Estimates from a network trained on simulations for real and hypothetical materials:

La3Ag3SbRh6 (P63/mmc) | ML-r²SCAN | centroid of the phonon DOS 116 cm⁻¹
BaAlO2F (P21/m) | ML-r²SCAN | centroid of the phonon DOS 340 cm⁻¹
GaSrPO (P63mc) | ML-r²SCAN | centroid of the phonon DOS 249 cm⁻¹
InCrO4 (I4122) | ML-r²SCAN+U | centroid of the phonon DOS 377 cm⁻¹
Hf4Zr2Nb3N2O4 (Pm) | ML-r²SCAN | centroid of the phonon DOS 283 cm⁻¹
Ba3GeFe2O9 (P3m1) | ML-r²SCAN+U | centroid of the phonon DOS 300 cm⁻¹
SnOS (P1) | ML-r²SCAN+rVV10 | centroid of the phonon DOS 282 cm⁻¹
PdPoS (P213) | ML-r²SCAN | centroid of the phonon DOS 144 cm⁻¹
LaO2 (P-1) | ML-r²SCAN | centroid of the phonon DOS 277 cm⁻¹
CaGa2TiO6 (calcium gallium titanium oxide) (R3) | ML-r²SCAN | centroid of the phonon DOS 367 cm⁻¹
MnInCrF6 (manganese indium chromium fluoride) (C2) | ML-r²SCAN+U | centroid of the phonon DOS 244 cm⁻¹
Nb3SiBr7 (P3m1) | ML-r²SCAN+rVV10 | centroid of the phonon DOS 172 cm⁻¹